Compound & Space group & Method & C$_{11}$ [GPa] \\
\hline
Pd6 Ru1 Ta1 & I4/mmm & ML-r2SCAN & 293 \\